Estimates, from a fitted model

For each compound: ML-estimated formation enthalpy [eV per atom]; ML-estimated melting point [kelvins]; ML-estimated bulk modulus [GPa]
Sc1 Ta5 = 0.02 2347 154
RhH8NO8 = -0.82 462 26.7
Hf1 O6 Sn2 (C2/m, #12) = -2.59 2323 209
Nd1 Se2 Tl1 = -1.52 1498 38.8
C1 Mg2 = -0.06 1838 98
H4 Mg5 O17 S2 Se2 = -1.95 988 59